Output of a DFT surrogate for materials that may not exist:

ML-r2SCAN+rVV10 gives a hexagonal C(0001)/orthorhombic SrCaGe(100) stack (remark: this method failed a lab check) a work of separation (WoS) of 0.6 J m⁻².

ML-r2SCAN+rVV10 gives Fm-3m Li2Se(111) on Fd-3m La2Zr2O7(110) (remark: this method failed a lab check) a work of separation (WoS) of 0.7 J m⁻².

ML-r2SCAN+rVV10 gives a trigonal SiO2(10-10)/orthorhombic La3TaO7(001) stack (remark: this method failed a lab check) a work of separation (WoS) of 3.0 J m⁻².

ML-r2SCAN+rVV10 gives a cubic CdSe(100)/tetragonal BaTiO3(110) stack (remark: this method failed a lab check) a work of separation (WoS) of 0.7 J m⁻².

ML-r2SCAN+rVV10 predicts that a fcc Ni(111)/L12 HfIr3(111) stack (remark: this method failed a lab check) has a work of separation (WoS) of 5.1 J m⁻².

ML-r2SCAN+rVV10 gives R-3m TlSbTe2(10-14) on R-3 CrCl3(0001) (remark: this method failed a lab check) a work of separation (WoS) of 0.2 J m⁻².

ML-r2SCAN+rVV10 predicts that P4/nmm PrOI(001) on P-3m1 SrMg2As2(10-11) (remark: this method failed a lab check) has a work of separation (WoS) of 0.3 J m⁻².

ML-r2SCAN+rVV10 gives P-31m Ta2N(10-10) on Pbcn W2C(010) (remark: this method failed a lab check) a work of separation (WoS) of 5.4 J m⁻².

ML-r2SCAN+rVV10 gives a cubic Ca3BiN(100)/tetragonal Ba2HfS4(001) stack (remark: this method failed a lab check) a work of separation (WoS) of 0.9 J m⁻².

ML-r2SCAN+rVV10 gives a perovskite CaSnO3(010)/cubic Li2S(110) stack (remark: this method failed a lab check) a work of separation (WoS) of 1.4 J m⁻².

ML-r2SCAN+rVV10 gives a cubic BP(110)/rhombohedral Bi2Te2Se(0001) stack (remark: this method failed a lab check) a work of separation (WoS) of 0.3 J m⁻².

ML-r2SCAN+rVV10 gives a tetragonal PrOI(001)/trigonal MgCl2(0001) stack (remark: this method failed a lab check) a work of separation (WoS) of 0.2 J m⁻².

ML-r2SCAN+rVV10 predicts that a CrB-type NiB(010)/cubic BP(110) stack (remark: this method failed a lab check) has a work of separation (WoS) of 2.0 J m⁻².

ML-r2SCAN+rVV10 predicts that a bcc Nb(100)/trigonal La2O3(0001) stack (remark: this method failed a lab check) has a work of separation (WoS) of 1.7 J m⁻².

ML-r2SCAN+rVV10 gives a hexagonal V2AlC(0001)/rock-salt KI(100) stack (remark: this method failed a lab check) a work of separation (WoS) of 0.7 J m⁻².

ML-r2SCAN+rVV10 gives a hexagonal Ti(10-11)/fcc Cu(100) stack (remark: this method failed a lab check) a work of separation (WoS) of 4.0 J m⁻².

ML-r2SCAN+rVV10 predicts that I41/a CaWO4(001) on C2/c Nb2O5(100) (remark: this method failed a lab check) has a work of separation (WoS) of 1.7 J m⁻².

ML-r2SCAN+rVV10 gives a trigonal BiPO4(10-10)/rhombohedral CuRhO2(10-14) stack, fit 2 (remark: this method failed a lab check) a work of separation (WoS) of 1.0 J m⁻².

ML-r2SCAN+rVV10 predicts that a D0a TaNi3(100)/cubic SnF3(100) stack (remark: this method failed a lab check) has a work of separation (WoS) of 1.2 J m⁻².

ML-r2SCAN+rVV10 gives a cubic FeCo(110)/cubic GeTe(111) stack (remark: this method failed a lab check) a work of separation (WoS) of 2.0 J m⁻².

ML-r2SCAN+rVV10 predicts that R-3m Ba3As2O8(0001) on Pm-3m CuAu3(111) (remark: this method failed a lab check) has a work of separation (WoS) of 0.5 J m⁻².

ML-r2SCAN+rVV10 gives a cubic Ar(100)/tetragonal SnO2(110) stack (remark: this method failed a lab check) a work of separation (WoS) of 0.2 J m⁻².

ML-r2SCAN+rVV10 gives a hexagonal AlB2(10-12)/aragonite-type LaBO3(011) stack (remark: this method failed a lab check) a work of separation (WoS) of 1.0 J m⁻².

ML-r2SCAN+rVV10 predicts that F-43m ErNiSb(110) on P21/m HfS3(001) (remark: this method failed a lab check) has a work of separation (WoS) of 1.2 J m⁻².